Surrogate-model predictions for known or invented materials (not first-principles results)

rhombohedral manganese titanate (01$\bar{1}$2)/monoclinic hafnium trisulfide (001) heterojunction
functional: ML-r²SCAN+rVV10 with HSE06 band edges
conduction offset (film less substrate): 2.19 eV

rhombohedral molybdenum disulfide (0001)/tetragonal Ga$_{2}$AsP(001) [zincblende (100)] heterojunction
functional: ML-r²SCAN+rVV10 with HSE06 band edges
conduction offset (film less substrate): -1.15 eV

cubic barium fluoride (110)/rhombohedral Ba$_{2}$BiSbO$_{6}$(0001) heterojunction
functional: ML-r²SCAN+rVV10 with HSE06 band edges
conduction offset (film less substrate): 1.96 eV

rhombohedral LiRhO$_{2}$(0001)/hexagonal gallium(II) sulfide (0001) heterojunction
functional: ML-r²SCAN+rVV10 with HSE06 band edges
conduction offset (film less substrate): 2.25 eV

cubic gallium antimonide (110)/rhombohedral neodymium aluminate (10$\bar{1}$4) heterojunction
functional: ML-r²SCAN+rVV10 with HSE06 band edges
remark: 4f levels left out
conduction offset (film less substrate): -0.99 eV

cubic beryllium selenide (111)A/tetragonal bismuth oxyselenide (101) heterojunction
functional: ML-r²SCAN+rVV10 with HSE06 band edges
conduction offset (film less substrate): 2.73 eV

P63/m Si3N4(10-10) on F-43m AlP(110)
functional: ML-r²SCAN+rVV10 with HSE06 band edges
conduction offset (film less substrate): 2.87 eV

Fm-3m CaS(100) on Fm-3m Li2S(110), fit 2
functional: ML-r²SCAN+rVV10 with HSE06 band edges
conduction offset (film less substrate): -0.67 eV

rhombohedral boron subarsenide (10$\bar{1}$1)/tetragonal calcium molybdate (001) heterojunction, fit 2
functional: ML-r²SCAN+rVV10 with HSE06 band edges
conduction offset (film less substrate): 1.20 eV

orthorhombic Y$_{3}$TaO$_{7}$(110)/hexagonal beryllium oxide (10$\bar{1}$0) heterojunction
functional: ML-r²SCAN+rVV10 with HSE06 band edges
conduction offset (film less substrate): -3.75 eV

cubic xenon(100)/cubic indium phosphide (100) heterojunction
functional: ML-r²SCAN+rVV10 with HSE06 band edges
conduction offset (film less substrate): 2.51 eV

rhombohedral aluminum fluoride (0001)/trigonal MgO$_{2}$H$_{2}$(0001) heterojunction
functional: ML-r²SCAN+rVV10 with HSE06 band edges
conduction offset (film less substrate): -3.49 eV